Rough figures, taken from calculations and perturbed at random

Q: What does approximate HSE06 give for the O monovacancy and F on the O sublattice on neighbouring sites in MgO [Fm-3m]?
A: The complex binding energy for total charge +3 is -0.62 eV.

Task: estimate the approximate HSE06 result for a vacant O site beside Al at an Y site in C-type Y2O3.
Answer: binding energy (positive if they attract) (Al_Y(0) + v_O(0) → Al_Y–v_O(0)) 0.36 eV

Task: estimate the approximate HSE06 result for B on Si's site next to Ti on Hf's site in HfSiO4 [I41/amd] (remark: the host may rearrange around B_Si–Ti_Hf(+1)).
Answer: complex binding energy, B_Si(+1) + Ti_Hf(0) → B_Si–Ti_Hf(+1) -0.26 eV

Task: estimate the approximate HSE06 result for an O interstitial beside Ti replacing a Zr atom in monoclinic ZrO2.
Answer: binding energy (positive if they attract) (between neutral defects) 0.39 eV

Task: estimate the approximate HSE06 result for the N_O-V_La complex in rhombohedral LaAlO3 [R-3c].
Answer: complex binding energy, N_O(-1) + v_La(-3) → N_O–v_La(-4) -0.26 eV

Q: What does approximate HSE06 give for Al on In's site next to Zn on In's site in bixbyite In2O3 [Ia-3]?
A: The binding energy for all-neutral constituents is 0.79 eV.

Q: What does approximate HSE06 give for the nearest-neighbour configuration of a vacant Si site and substitutional Ga on the Si site in silicon?
A: The binding energy for E_F pinned at the valence band's top is 1.68 eV.

Q: What does approximate HSE06 give for Ge on Al's site next to Hf on Al's site in α-Al2O3?
A: The association energy for Ge_Al(-1) + Hf_Al(0) → Ge_Al–Hf_Al(-1) is 1.15 eV.

Task: estimate the approximate HSE06 result for F at an O site paired with a Ge vacancy in alpha-quartz GeO2 [P3121] (remark: a lower state of F_O–v_Ge(+2) may be missing; F_O–v_Ge can rearrange into a lower defect; v_Ge can rearrange into a lower defect).
Answer: binding energy for E_F pinned at the host's own trapped hole's level 3.84 eV

Task: estimate the approximate HSE06 result for C on the Si sublattice next to the Ti_Si substitutional defect in β-Si3N4 [P63/m].
Answer: binding energy (positive if they attract) (between neutral defects) 0.57 eV

Task: estimate the approximate HSE06 result for one Al atom in place of a host La atom as a nearest neighbour of a vacancy on the O sublattice in hexagonal La2O3 [P-3m1].
Answer: binding energy (positive if they attract) (Fermi level at mid-gap) 0.74 eV

Task: estimate the approximate HSE06 result for Si on Hf's site next to Ti on Hf's site in o-HfO2 [Pca21].
Answer: reaction energy gain for Si_Hf(-1) + Ti_Hf(-1) → Si_Hf–Ti_Hf(-2) 0.27 eV